Compound; Theory; Remark; Formation energy [eV/atom]
non-crystalline germanium-arsenic-selenium (17 at.% Ge, 16 at.% As and 67 at.% Se); ML-r²SCAN+D3; a learned potential made the glass; -0.1